Estimated by a model fitted to DFT

At the ML-HSE06 level, W on Hf's site next to interstitial H in polar orthorhombic HfO2 (remark: shallow levels aren't counted) shows a -3/-4 thermodynamic level (from VBM) of 5.27 eV.